Machine-learning estimates, not calculations

ML-r²SCAN+rVV10 predicts that Os (0001) on WO2 (100) (tugarinovite type) (remark: this method has passed no lab check, and failed one on pairs that react) has a work of separation of 2.28 J m-2.

ML-r²SCAN+rVV10 predicts that Ti5Se4 (100) [I4/m] on Rb2ZnCl4 (001) [Pnma] (remark: this method failed a lab check: work of separation) has a work of separation of 0.49 J m-2.